Properties predicted by machine learning for real and hypothetical materials:

Zn-Ni-Rh compound Zn4NiRh2 [Fm-3m, #225], (110) face
functional: ML-DFT-r2SCAN
work function: 4.68 eV

W3Ni/amorphous Al2O3 stack
functional: ML-DFT-r2SCAN
remark: a learned potential made the glass
unrelaxed work of adhesion: 2.23 J m-2

Hf-Ni-Ir compound Hf2Ni5Ir [Pbam, #55]
functional: ML-DFT-r2SCAN
E_f: -0.54 eV per atom

scandium zirconium sulfide (Sc6Zr2S9) [P-31m, #162]
functional: ML-r2SCAN+rVV10
estimated electronic band gap: 0.00 eV

yttrium bismuth iridium oxide (Y2BiIrO6) [R-3, #148]
functional: ML-PBEsol+U
remark: without LO-TO splitting
highest phonon wavenumber at q = 0 (without LO–TO splitting): 604 cm-1

KNbO3/BiLuO3 on LaScO3(001)
functional: an ML model of a dielectric-dependent hybrid+SOC
remark: this method failed a lab check
valence-band edge of the first layer above that of the second layer: -0.79 eV

WGe15F64 [P-43m]
functional: ML-DFT-HSE06
estimated electronic band gap: 2.83 eV

PaTa4Nb4NiTe8 [Pmmm, #47]
functional: ML-r2SCAN+rVV10
E_f: -0.48 eV per atom